Machine-learning estimates, not calculations

ML-estimated r²SCAN+rVV10 gives Pm-3m CoGa(110) on R-3c TeO3(12-32) (remark: this method failed a lab check: work of separation) a work of separation of 2.52 J/m^2. ML-estimated r²SCAN+rVV10 gives CrB-type TaB(010) on top of tetragonal GeO₂(100) (remark: this method failed a lab check: work of separation) a work of separation of 3.88 J/m^2.